Estimates from a network trained on simulations for possibly hypothetical materials (not calculations):

Calculations on a missing sulfur atom in Na2Cu4S3 (C2/m) (at the chemical potential limit most favorable to the defect) with ML-r2SCAN with HSE06 band edges (remark: further charges may be stable) yield a midgap formation energy of 1.84 eV.
With ML-r2SCAN with HSE06 band edges, we obtain for Ga vacancy in Ca2HoGaO6 (C2) (in the growth that favours it most) (remark: further charges may be stable) a midgap formation energy of 1.67 eV.
With ML-r2SCAN+rVV10 with HSE06 band edges, we obtain for Br on Se's site in Mg4Se3S (Pmn21) (in the growth that favours it most) (remark: further charges may be stable) a midgap formation energy of -0.35 eV.
Calculations on chromium substituting for boron in Ag2AlBO4 (I-4) (at the chemical potential limit most favorable to the defect) with ML-r2SCAN with HSE06 band edges (remark: further charges may be stable) yield a midgap formation energy of 1.40 eV.
With ML-r2SCAN with HSE06 band edges, we obtain for a niobium self-interstitial in KNaNdNbO5 (P4/nmm) (at the chemical potential limit most favorable to the defect) (remark: further charges may be stable) a midgap formation energy of 0.39 eV.
With ML-r2SCAN+rVV10 with HSE06 band edges, we obtain for fluorine at an interstitial site in AgAl3As2Te2 (P-4m2) (at the chemical potential limit most favorable to the defect) (remark: further charges may be stable) a midgap formation energy of 0.94 eV.
With ML-r2SCAN with HSE06 band edges, we obtain for antimony substituting for silicon in Ba2MgSi2O7 (C2/c) (at the chemical potential limit most favorable to the defect) (remark: further charges may be stable) a midgap formation energy of 1.46 eV.
Calculations on chlorine substituting for selenium in GaSe (R3m) (at the chemical potential limit most favorable to the defect) with ML-r2SCAN+rVV10 with HSE06 band edges (remark: further charges may be stable) yield a midgap formation energy of 1.20 eV.
Calculations on hydrogen at an interstitial site in Zn2MoO4(TeO3) (P2_1) (at the chemical potential limit most favorable to the defect) with ML-r2SCAN with HSE06 band edges (remark: further charges may be stable) yield a midgap formation energy of 0.33 eV.
Calculations on a cesium-on-bismuth antisite defect in Cs4CdBi2 (P4/nmm) (at the chemical potential limit most favorable to the defect) with ML-r2SCAN with HSE06 band edges (remark: further charges may be stable) yield a midgap formation energy of 1.11 eV.
Calculations on iron substituting for gadolinium in CaFe2O4-type BaGd2O4 (at the chemical potential limit most favorable to the defect) with ML-r2SCAN with HSE06 band edges (remark: further charges may be stable) yield a midgap formation energy of 1.35 eV.
With ML-r2SCAN with HSE06 band edges, we obtain for a missing lithium atom in Li3AuSe2 (I4_132) (at the chemical potential limit most favorable to the defect) (remark: further charges may be stable) a midgap formation energy of -0.05 eV.
With ML-r2SCAN with HSE06 band edges, we obtain for boron substituting for oxygen in bodieite (Bi2(SO4)(TeO3)2) (at the chemical potential limit most favorable to the defect) (remark: further charges may be stable) a midgap formation energy of 4.60 eV.
With an ML model of the study of a defect (r2SCAN, against HSE06's band edges), we obtain for Cl on O's site in In2O3 (Ia-3) (remark: further charges may be stable) a formation energy of the defect with the Fermi level at mid-gap, under growth conditions that favour it of 0.31 eV.
Calculations on a missing nickel atom in ordered Nd3Al0.6Ga0.4NiS7 (Cc) (at the chemical potential limit most favorable to the defect) with ML-r2SCAN+rVV10 with HSE06 band edges (remark: further charges may be stable) yield a midgap formation energy of 0.67 eV.
Calculations on vanadium substituting for tungsten in WSe2 (P6_3/mmc) with an ML model of the study of a defect (r2SCAN+rVV10, against HSE06's band edges) (remark: further charges may be stable) yield a formation energy of the defect with the Fermi level at mid-gap, under growth conditions that favour it of -0.19 eV.
Calculations on silver substituting for beryllium in BeTe (P6_3mc) with an ML model of the study of a defect (r2SCAN, against HSE06's band edges, with one trapped carrier's self-interaction removed) (remark: further charges may be stable) yield a formation energy of the defect with the Fermi level at mid-gap, under growth conditions that favour it of -0.11 eV.
With an ML model of the study of a defect (r2SCAN, against HSE06's band edges), we obtain for silicon substituting for boron in B3As2P (Cmc2_1) (remark: further charges may be stable) a formation energy of the defect with the Fermi level at mid-gap, under growth conditions that favour it of 1.78 eV.
With ML-r2SCAN with HSE06 band edges, we obtain for bismuth substituting for cadmium in ordered Cd0.2Zn0.8Se0.8S0.2 (Imm2) (at the chemical potential limit most favorable to the defect) (remark: further charges may be stable) a midgap formation energy of 0.89 eV.
With ML-r2SCAN with HSE06 band edges, we obtain for phosphorus substituting for selenium in PtSnSe (Pca2_1) (at the chemical potential limit most favorable to the defect) (remark: further charges may be stable) a midgap formation energy of 0.82 eV.
With ML-r2SCAN with HSE06 band edges, we obtain for magnesium substituting for gallium in ordered Ga0.75Al0.25P (I-42m) (at the chemical potential limit most favorable to the defect) (remark: further charges may be stable) a midgap formation energy of 0.42 eV.
With an ML model of the study of a defect (r2SCAN+rVV10, against HSE06's band edges), we obtain for oxygen substituting for nitrogen in MgC20N2F28 (P-1) (remark: further charges may be stable) a formation energy of the defect with the Fermi level at mid-gap, under growth conditions that favour it of 1.32 eV.
With an ML model of the study of a defect (r2SCAN, against HSE06's band edges), we obtain for lithium substituting for calcium in ordered CaZr0.25Ti0.75SiO5 (P-1) (remark: further charges may be stable) a formation energy of the defect with the Fermi level at mid-gap, under growth conditions that favour it of 0.81 eV.
With ML-r2SCAN with HSE06 band edges, we obtain for interstitial Pu in LuPuNbSnO6 (Cmme) (in the growth that favours it most) (remark: further charges may be stable) a midgap formation energy of 4.01 eV.
With ML-r2SCAN+rVV10 with HSE06 band edges, we obtain for a missing tin atom in Bi3SbSn2S8 (C2/m) (at the chemical potential limit most favorable to the defect) (remark: further charges may be stable) a midgap formation energy of 0.65 eV.
Calculations on As on Se's site in SrLaAgSe2S (Cmcm) (in the growth that favours it most) with ML-r2SCAN+rVV10 with HSE06 band edges (remark: further charges may be stable) yield a midgap formation energy of 1.86 eV.
With an ML model of the study of a defect (r2SCAN+rVV10, against HSE06's band edges), we obtain for chromium substituting for indium in InGa2As3 (Cc) (remark: further charges may be stable) a formation energy of the defect with the Fermi level at mid-gap, under growth conditions that favour it of 1.40 eV.
Calculations on a missing bismuth atom in Ca6Bi2AsN (P2_1/c) (at the chemical potential limit most favorable to the defect) with ML-r2SCAN+rVV10 with HSE06 band edges (remark: further charges may be stable) yield a midgap formation energy of 1.52 eV.
Calculations on aluminum substituting for tin in ZrSnF6 (P2/c) (at the chemical potential limit most favorable to the defect) with ML-r2SCAN+rVV10 with HSE06 band edges (remark: further charges may be stable) yield a midgap formation energy of 1.78 eV.
Calculations on carbon substituting for phosphorus in Ca5P8 (C2/m) (at the chemical potential limit most favorable to the defect) with ML-r2SCAN+rVV10 with HSE06 band edges (remark: further charges may be stable) yield a midgap formation energy of 2.72 eV.
With an ML model of the study of a defect (r2SCAN, against HSE06's band edges), we obtain for chlorine substituting for sulfur in AgSbS2 (R-3) (remark: further charges may be stable) a formation energy of the defect with the Fermi level at mid-gap, under growth conditions that favour it of 0.74 eV.
With ML-r2SCAN+rVV10 with HSE06 band edges, we obtain for Cr on Cu's site in CaYCuTeSe2 (Cmcm) (in the growth that favours it most) (remark: further charges may be stable) a midgap formation energy of 1.35 eV.